Surrogate-model predictions

Calculations on Ba₂CaWO₆ (110) with an InTe (100) overlayer with ML-estimated r2SCAN+rVV10 (remark: this method failed a lab check: work of separation) yield a work per unit area to separate the interface into two free surfaces of 0.99 J/m2.